Machine-learning estimates, not calculations

## corundum (Al2O3), Cl on O's site next to Sr on Al's site
ML-HSE06 results
remark: shallow levels aren't counted
+3/+2 level, VBM-referenced: 0.01 eV

## wurtzite GaN, interstitial C beside Sc substituting for Ga
surrogate HSE06 results
remark: shallow levels aren't counted
transition level above valence band (+1/0): 1.79 eV

## beta-Ga2O3 in C2/m, substitutional silicon on the gallium sublattice beside substitutional iron on the gallium sublattice
ML-HSE06 results
remark: shallow levels aren't counted
transition level above valence band (+1/0): 3.34 eV

## diamond cubic Si in Fd-3m, complex of substitutional Bi on the Si sublattice and Pd in place of one Si atom
ML-predicted HSE06 results
remark: shallow levels aren't counted
0/-1 thermodynamic level (from VBM): 0.88 eV